A fitted model's guesses for known or invented materials:

Within ML-hybrid DFT (HSE06), the point defect O_As in BAs (boron monoarsenide) [F-43m, #216] (remark: further charges may be stable) is found to have a donor ionization energy (+1/0) of 1.60 eV.
The point defect Ni_Y in orthorhombic perovskite yttrium orthoscandate was studied in ML-hybrid DFT (HSE06) (remark: further charges may be stable), where its donor ionization energy (+1/0) equals 5.27 eV.
Within ML-r2SCAN+rVV10 with HSE06 band edges, the point defect Va_Ge in Tl2In4GeSe8 [P-6m2, #187] (remark: further charges may be stable) is found to have a donor ionization energy (+1/0) of 0.93 eV.
As on Ge's site in Ge2SeS [P21/m] was studied in ML-DD-RSH-CAM (remark: further charges may be stable), where its donor ionization energy (+1/0) equals 0.54 eV.
Within ML-r2SCAN with HSE06 band edges, the point defect In_Cd in Cd2ZnSe2S [Imm2, #44] (remark: further charges may be stable) is found to have a donor ionization energy (+1/0) of 0.01 eV.
Within ML-r2SCAN+rVV10 with HSE06 band edges, the point defect Sr_Ag in K3Ag3Sb2 [R-3m, #166] (remark: further charges may be stable) is found to have a donor ionization energy (+1/0) of 0.17 eV.
Interstitial H in RhF3 [R-3c] was studied in ML-r2SCAN with HSE06 band edges (remark: further charges may be stable), where its donor ionization energy (+1/0) equals 1.01 eV.
N on O's site in Ba4Sn3O10 [I4/mmm] was studied in ML-hybrid DFT (HSE06) (remark: further charges may be stable), where its donor ionization energy (+1/0) equals 1.85 eV.
Within ML-hybrid DFT (HSE06), Al on Mg's site in MgCuP [Pnma] (remark: further charges may be stable) is found to have a donor ionization energy (+1/0) of 0.02 eV.
Within ML-r2SCAN with HSE06 band edges, the point defect S_P in LiBeP [P4/nmm, #129] (remark: further charges may be stable) is found to have a donor ionization energy (+1/0) of 0.00 eV.
The point defect Sm_Zn in ZnGa4As4S [R3m, #160] was studied in ML-hybrid DFT (HSE06) (remark: further charges may be stable; 4f levels left out), where its donor ionization energy (+1/0) equals 0.01 eV.
Within ML-hybrid DFT (HSE06), the point defect Sr_Ag in AgCuHgSiSe4 [I-4, #82] (remark: further charges may be stable) is found to have a donor ionization energy (+1/0) of 0.00 eV.